Estimates, from a fitted model

# ML-estimated formation energy [eV atom⁻¹]
Ba4O13RhTl4Y: -2.01
Cu0.61Te2Pt0.39: -0.18
Mg6In2GeTe9Se2: -0.78
H2NNaO3: -0.90
YAg5: -0.18
Fe3N4Nd: -0.59
Mn4S: -0.33
FSeSm: -3.14